Task: estimate the ML-r2SCAN+rVV10 with HSE06 band edges result for Nb(110)/RbCl(100) (remark: this method failed a lab check).
Answer: electron barrier 1.17 eV

Task: estimate the ML-r2SCAN+rVV10 with HSE06 band edges result for Pt(100)/BeO(11-20) (remark: this method failed a lab check).
Answer: electron barrier 5.58 eV

Task: estimate the ML-r2SCAN+rVV10 with HSE06 band edges result for Im-3m Nb(100) on F-43m ZnSe(110) (remark: this method failed a lab check).
Answer: electron barrier 0.65 eV

Task: estimate the ML-r2SCAN+rVV10 with HSE06 band edges result for CoSn2(110)/CaGe2O5(010) (remark: this method failed a lab check).
Answer: electron barrier 0.66 eV

Q: What does ML-r2SCAN+rVV10 with HSE06 band edges give for NiGe(001)/NdS2(100) (remark: this method failed a lab check; 4f levels left out)?
A: The electron barrier is -0.30 eV.

Task: estimate the ML-r2SCAN+rVV10 with HSE06 band edges result for In(101)/CuGaS2(110) (remark: this method failed a lab check).
Answer: electron barrier 1.15 eV

Q: What does ML-r2SCAN+rVV10 with HSE06 band edges give for ScPt3(100)/BaSnF6(11-20) (remark: this method failed a lab check)?
A: The electron barrier is 0.84 eV.

Task: estimate the ML-r2SCAN+rVV10 with HSE06 band edges result for YMg(110)/CdSnP2(100) (remark: this method failed a lab check).
Answer: electron barrier 0.24 eV

Task: estimate the ML-r2SCAN+rVV10 with HSE06 band edges result for PtSi(011)/rhombohedral Al2O3(01-12), lattice match 2 (remark: this method failed a lab check).
Answer: electron barrier 3.71 eV

Q: What does ML-r2SCAN+rVV10 with HSE06 band edges give for P63/mmc Sr(0001) on Cmm2 V2MoO8(010) (remark: this method failed a lab check)?
A: The electron barrier is -0.24 eV.

Task: estimate the ML-r2SCAN+rVV10 with HSE06 band edges result for SrPd5(0001)/SnSe(010) [Cmcm] (remark: this method failed a lab check).
Answer: electron barrier 0.09 eV

Q: What does ML-r2SCAN+rVV10 with HSE06 band edges give for TiAl3(001)/InTaO4(010) (remark: this method failed a lab check)?
A: The electron barrier is 0.92 eV.